Approximate values: calculated results with some random noise added.

Result for the Ru impurity in Mo at T = 650 K, approximate DFT-r2SCAN level, grain boundary segregation free energy: about -0.65 eV.
Using approximate DFT-r2SCAN, we find that the grain boundary segregation free energy for the Pd impurity in W at T = 400 K is about -1.2 eV.
As for the O impurity in Ta at T = 400 K, the grain boundary segregation free energy with approximate DFT-r2SCAN comes out at about -1.49 eV.
The predicted grain boundary segregation free energy for the Pb impurity in Au at T = 650 K, using approximate DFT-r2SCAN, is about -0.66 eV.
What does approximate DFT-r2SCAN give for the grain boundary segregation free energy of the Re impurity in Pd at T = 450 K? -0.60 eV.
For the grain boundary segregation free energy of the Ca impurity in Al at T = 550 K, approximate DFT-r2SCAN yields -1.37 eV.
For reference, the approximate DFT-r2SCAN grain boundary segregation free energy for the Au impurity in Ta at T = 650 K is -0.5 eV.
The approximate DFT-r2SCAN grain boundary segregation free energy for P in hcp Co at 800 K is about -0.07 eV.
Evaluating the grain boundary segregation free energy for the Zr impurity in Pd at T = 850 K with approximate DFT-r2SCAN gives -0.16 eV.
The approximate DFT-r2SCAN result for the grain boundary segregation free energy of the Tc impurity in Ag at T = 550 K is about 0.3 eV.
